Machine-learning estimates, not calculations

Task: estimate the ML-estimated r²SCAN+rVV10 result for a cubic ZnS(100)/orthorhombic CdP₂(100) junction.
Answer: work of separation per unit area 1.02 J m⁻²